Wherever a method is named below, the value is a machine-learned estimate of what it would give, not a calculation or measurement. Some random noise has been added.

For reference, the ML-estimated r2SCAN+rVV10 work of adhesion (energy per area to part the interface into relaxed surfaces, leaving the impurity where the energy is lower) for the Ir(111)-on-HfO2(111) (baddeleyite structure) interface carrying H at a dose of 2.1e14 cm^-2 (remark: this method failed a lab check: a work of adhesion's change between two substrates) is 0.7 J/m².
Next is the Au(111)-on-zinc blende-type SiC(110) interface carrying 4.3e14 atoms/cm² of B (remark: not checked against measurements), where ML-estimated r2SCAN puts the relaxed separation work (lower of the values for leaving the impurity on the film or on the substrate) at about 2.12 J/m2.
For reference, the ML-estimated r2SCAN work of separation (relaxed separated slabs minus the joined interface, per unit area, with the impurity on its preferred side) for Rh(001) bonded to ZrO2(100) (polar orthorhombic hafnia structure) with 10.7 atoms of F per square nanometre in between (remark: not checked against measurements) is 1.1 J/m2.
With exchange and correlation described by ML-estimated r2SCAN, the relaxed work of adhesion for an overlayer of In(101) on rock salt-type HfN(001) with 6.2 Cl atoms per square nanometre at the buried interface (remark: not checked against measurements) is about 0.4 J/m².
We report the ML-estimated r2SCAN+rVV10 work of separation for the Ni(001)/rock salt-type TiN(001) stack with an amount of Al equivalent to 0.38 ML between the layers (remark: this method has passed no lab check, and failed one on pairs that react) as 2.1 J/m².
For a system consisting of W(110) in contact with HfO2(-111) (baddeleyite structure) across an interface containing Cl at an areal density of 4.6 nm^-2 (remark: this method failed a lab check: a work of adhesion's change between two substrates), the ML-estimated r2SCAN+rVV10 interfacial work of separation is about 0.7 J/m².
